Estimated by a model fitted to DFT

We ran ML-estimated r2SCAN on the interstitial Br atom with charge -1 in zinc-blende GaP and found that its energy barrier for diffusion (excluding formation) is 0.92 eV.
When the Fe_Al-Se_O complex in α-Al2O3 is calculated with estimated HSE06 (remark: shallow levels aren't counted), the depth of the +1/0 level below the CBM is 5.9 eV.
We ran ML-estimated HSE06 on La substituting for Hf and an interstitial O atom side by side in monoclinic HfO2 and found that its binding energy associated with La_Hf(0) + O_i(+2) → La_Hf–O_i(+2) is 0.96 eV.
When substitutional Ga on the Si site as a nearest neighbour of the N monovacancy in β-Si3N4 is calculated with ML-estimated HSE06, the reaction energy gain for Ga_Si(-1) + v_N(0) → Ga_Si–v_N(-1) is 0.99 eV.
We ran ML-predicted HSE06 on the Mn_i-O_i pair in zinc-blende SiGe (an ordered alloy) (remark: shallow levels aren't counted) and found that its thermodynamic +2/+1 level above the valence band is 0.11 eV.
We ran ML-estimated HSE06 on Cd on Ga's site next to interstitial O in wurtzite GaN and found that its pair binding energy (Cd_Ga(-1) + O_i(0) → Cd_Ga–O_i(-1)) is 0.01 eV.
When the 1NN complex of a vacancy on the Ga sublattice with the Ga monovacancy in β-Ga2O3 is calculated with estimated HSE06 (remark: shallow levels aren't counted), the transition level below conduction band (-5/-6) is 1.21 eV.
When B on Al's site next to Nb on Al's site in wurtzite AlN is calculated with estimated HSE06, the binding energy (positive if they attract) (between neutral defects) is 0.41 eV.
We ran surrogate HSE06 on a complex of a B_Zn substitution and substitutional Cl on the S sublattice in zinc-blende ZnS and found that its binding energy, neutral complex from neutral partners is 1.46 eV.
When indium substituting for titanium paired with lanthanum replacing a titanium atom in anatase TiO2 is calculated with ML-estimated HSE06, the binding energy (positive if they attract) (Fermi level at the host's own trapped hole's level) is 0.21 eV.
When Cu migration by the interstitial mechanism in YF3 (space group Pnma) (orthorhombic, charge +1) is calculated with ML-HSE06, the kinetic barrier to long-range diffusion is 1.12 eV.
We ran ML-estimated HSE06 on Li at a La site beside Hf substituting for Al in rhombohedral LaAlO3 (space group R-3c) and found that its complex binding energy for total charge +1 is 0.48 eV.